These notes report only estimates from a machine-learned model of what the named methods would give, not calculations or measurements. Some random noise has been added.

[estimated HSE06] The E$_{b}$ (neutral defects, energy released on pairing) for a defect pair of Al-site Ni and Mn at an interstitial site in theta-Al$_{2}$O$_{3}$ is 3.3 eV.
The E_bind for neutral defects (> 0 is attractive) that estimated HSE06 assigns to a pair made of a substitutional tin impurity at the zinc site and nickel in an interstitial position (Sn_Zn–Ni_i) in ZnO is 0.46 eV.
Estimated E_bind (neutral pair from neutral constituents, energy released on pairing) for a calcium atom occupying an aluminum lattice site neighboring chlorine in an interstitial position in 2H-AlN (estimated HSE06): 1.58 eV.
The estimated HSE06 result for the E$_{bind}$ (energy released on pairing) for neutral defects of Br on Se's site next to Nb on W's site in 2H-WSe2 (P63/mmc) is 2.1 eV.
We consider O-site H neighboring interstitial Sc (H_O–Sc_i) in disilicon dinitride oxide (Cmc2_1), for which the estimated HSE06 association energy for neutral defects (energy released on pairing) is about 1.78 eV.
[estimated HSE06] The binding energy for neutral pair from neutral constituents (energy cost of separating the pair) for a Se dopant on an O site paired with an As dopant on an Y site in cubic Y2O3 (Ia-3, no. 206) is 1.2 eV.
The table lists the estimated HSE06 neutral-pair binding energy (positive when the pair is more stable than its separate neutral parts) for Sn substituting for Te immediately neighbouring Si occupying one Mo site in ML MoTe2 as 1.7 eV.
We report the estimated HSE06 binding energy (energy cost of separating the pair) for neutral defects for a vanadium substitutional on aluminum adjacent to a nickel substitutional on lanthanum in rhombohedral perovskite AlLaO3 as 1.12 eV.
For reference, the estimated HSE06 complex binding energy (neutral defects, isolated defects minus complex) for a pair made of a B interstitial defect and a Ni atom occupying a Mo lattice site in molybdenite (MoS2) (P6_3/mmc) is about 3.2 eV.
For interstitial Fe next to interstitial Pd in cubic Y2O3 (Ia-3), the estimated HSE06 E_bind for neutral defects (isolated defects minus complex) is 0.9 eV.
Going by estimated HSE06, the binding energy (neutral pair from neutral constituents, positive = bound) for the vacancy-nickel pair (V_O–Ni_i) in sinoite (Si2N2O) should be 3.4 eV.
If estimated HSE06 is used for a vacancy of Hf next to Au on Hf's site in monoclinic HfO2 (P21/c), the resulting binding energy (positive if they attract) (between neutral defects) is about 1.19 eV.
Turning to antimony substituting for zinc neighboring the molybdenum interstitial in wurtzite ZnO, the estimated HSE06 binding energy Eb for neutral pair from neutral constituents (positive if bound) amounts to 2.3 eV.
